# Predictions of a model fitted to DFT for materials that may not exist

We ran ML-r2SCAN with hybrid band edges on a-Pr₀.₆Al₀.₄O₁.₅/GaAs (remark: a learned potential made the glass; this method failed a lab check; 4f levels left out) and found that its electron injection barrier is 2.1 eV.
When GeMoO₄ [Cc] is calculated with ML-r2SCAN+rVV10, the conduction-band effective mass is 1.9 m₀.
When the (101̄4) face of Ca₈Mg₂SnSe₁₀S [R3̄m] is calculated with ML-r2SCAN+rVV10, the E_surf is 0.6 J/m^2.
We ran ML-r2SCAN meta-GGA on Y₃Pd₂Zn₉ [Immm] and found that its shear modulus of elasticity is 39 GPa.